Machine-learning estimates, not calculations

When HfSi2(010) (Cmcm)/TlBiS2(10-11) (R-3m) is calculated with ML-estimated r2SCAN+rVV10 (remark: this method failed a lab check: work of separation), the work of separation W_sep is 1.5 J/m^2. We ran ML-estimated r2SCAN+rVV10 on R3m CsGeI3(11-20) on I-42d CdSnP2(110) and found that its work of separation W_sep is 0.4 J/m^2. When MgSe(100) (Fm-3m)/NaRhO2(0001) (R-3m) is calculated with ML-estimated r2SCAN+rVV10, the work of separation W_sep is 0.6 J/m^2. When Pt2B(0001) (P63/mmc)/Ru(0001) (P63/mmc) is calculated with ML-estimated r2SCAN+rVV10, the work of separation W_sep is 4.4 J/m^2.